compound, space group, method, wavelength (dip in reflectance) [nm]
Nb24Cr7SnSe48, P6_322, ML-r2SCAN, 522
Mn2Al7Fe13Co4Cu2, Cm, ML-r2SCAN, 487
Y2ZnGe2, P63/mmc, ML-r2SCAN, 453
Y2RuBi4, P4/nmm, ML-r2SCAN, 453
LaRhIn2, P4/nmm, ML-r²SCAN+rVV10, 449
Ru2As3, C2/m, ML-r2SCAN, 545
CaPdSb2, P4/nmm, ML-r2SCAN, 433
Hf2In2GaNiPb3, Pm, ML-r2SCAN, 495
CaY2Zn2, Cmcm, ML-r2SCAN, 556
BaCaZn3, P3m1, ML-r²SCAN+rVV10, 442
TlFe3Co3AgSn, F-43m, ML-r2SCAN, 482
Sc8Ge3Te5, R-3m, ML-r²SCAN+rVV10, 472